Estimates for ideal, clean interfaces

| Formula | Functional | Remark | Work of separation [J m-2] |
|---|---|---|---|
| hexagonal ZrB2(0001)/cubic GaSb(111)A | surrogate r²SCAN+rVV10 | this method failed a lab check: work of separation | 2.72 |
| D0a Cu3Al(100)/rhombohedral CaSnF6(01-12) | surrogate r²SCAN+rVV10 | this method failed a lab check: work of separation | 0.54 |
| TiAl3-type NbGa3(101)/hexagonal Co(0001) | surrogate r²SCAN+rVV10 | - | 3.37 |
| interface between Cr(110) and IrSi(011) | surrogate r²SCAN+rVV10 | this method has passed no lab check, and failed one on pairs that react | 3.61 |
| Ru(0001) on HfSiO4(100) (zircon structure) | surrogate r²SCAN+rVV10 | this method failed a lab check: a work of adhesion's change between two substrates | 0.99 |
| Pm-3m TbHg(100) on Pm-3m TbMg(100) | surrogate r²SCAN+rVV10 | - | 3.07 |
| Fm-3m YH2(111) on F-43m GaSb(110) | surrogate r²SCAN+rVV10 | this method failed a lab check: work of separation | 1.09 |
| Re(0001) on ZrO2(001) (baddeleyite structure) | surrogate r²SCAN+rVV10 | this method failed a lab check: a work of adhesion's change between two substrates | 1.68 |
| Pm-3m FeCo(110) on R-3m BaSiF6(10-10) | surrogate r²SCAN+rVV10 | this method failed a lab check: work of separation | 0.37 |
| cubic NbO(100)/tetragonal TiAl3(001) | surrogate r²SCAN+rVV10 | - | 3.7 |
| monoclinic Cu2GeS3(010)/cubic Sc4C3(110) | surrogate r²SCAN+rVV10 | - | 2.78 |
| Pm-3m ScPt(110) on Fd-3m ZrW2(110) | surrogate r²SCAN+rVV10 | - | 3.59 |